# Neural-network predictions for materials that may not exist (not simulated directly)

compound, functional, remark, unrelaxed work of adhesion [J/m^2]
Cr3Mo on amorphous HfSiO4, ML-r²SCAN, a learned potential made the glass, 1.80
"Ca3Zn on an a-Al2O3 substrate, with 7 O/nm² at the interface", ML-r²SCAN, a learned potential made the glass, 2.52
"largely disordered La3Ag on an a-HfSiO4 substrate, with 2 O/nm² at the interface", ML-r²SCAN, a learned potential made the glass, 3.08
AlTc on an a-HfSiO4 substrate, ML-r²SCAN, a learned potential made the glass, 1.27
ReRu on an a-SiO2 substrate, ML-r²SCAN, a learned potential made the glass, 0.95
Re3W on amorphous ZrO2, ML-r²SCAN, a learned potential made the glass, 3.00
HfCr on an a-HfSiO4 substrate, ML-r²SCAN, a learned potential made the glass, 2.66
Cd3Os on amorphous Al2O3, ML-r²SCAN, a learned potential made the glass, 0.60
crystalline Zr3TaN4 on an a-ZrO2 substrate, ML-r²SCAN, a learned potential made the glass, 1.98
PtV on an a-SiO2 substrate, ML-r²SCAN, a learned potential made the glass, 1.11
Ru3Rh on an a-SiO2 substrate, ML-r²SCAN, a learned potential made the glass, 0.79
largely disordered AlHf on an a-Al2O3 substrate, ML-r²SCAN, a learned potential made the glass, 2.97
FeGa on an a-ZrO2 substrate, ML-r²SCAN, a learned potential made the glass, 0.87
BiTa on an a-HfO2 substrate, ML-r²SCAN, a learned potential made the glass, 0.27
MoRh on an a-SiO2 substrate, ML-r²SCAN, a learned potential made the glass, 1.09
Zr3Nb on amorphous ZrO2 with 4.5 O/nm² between them, ML-r²SCAN, a learned potential made the glass, 3.73
BaZn on an a-SiO2 substrate, ML-r²SCAN, a learned potential made the glass, 2.33
WRu on an a-HfO2 substrate, ML-r²SCAN, a learned potential made the glass, 2.42
"crystalline Ta3Ni on an a-Al2O3 substrate, with 2 O/nm² at the interface", ML-r²SCAN, a learned potential made the glass, 2.94
BaTi on an a-HfSiO4 substrate, ML-r²SCAN, a learned potential made the glass, 2.52
crystalline HfZrN2 on an a-ZrO2 substrate, ML-r²SCAN, a learned potential made the glass, 2.41
CuRe on an a-HfO2 substrate, ML-r²SCAN, a learned potential made the glass, 1.57
crystalline PtW on an a-ZrO2 substrate, ML-r²SCAN, a learned potential made the glass, 3.04
crystalline MoWC2 on an a-ZrO2 substrate, ML-r²SCAN, a learned potential made the glass, 1.54
Lu3Ba on amorphous HfSiO4, ML-r²SCAN, a learned potential made the glass, 2.75
CuHf on amorphous ZrO2, ML-r²SCAN, a learned potential made the glass, 3.78
crystalline TaGaN2 on an a-HfO2 substrate, ML-r²SCAN, a learned potential made the glass, 1.64
"crystalline Ni3Tc on an a-Al2O3 substrate, with 4.5 O/nm² at the interface", ML-r²SCAN, a learned potential made the glass, 1.94
"crystalline Mo3W on an a-Al2O3 substrate, with 4.5 O/nm² at the interface", ML-r²SCAN, a learned potential made the glass, 1.92
AlSr on an a-Al2O3 substrate, ML-r²SCAN, a learned potential made the glass, 1.93
largely disordered IrNb on amorphous HfO2 with 7 O/nm² between them, ML-r²SCAN, a learned potential made the glass, 3.65
"Al3Pd on an a-Al2O3 substrate, with 7 O/nm² at the interface", ML-r²SCAN, a learned potential made the glass, 2.98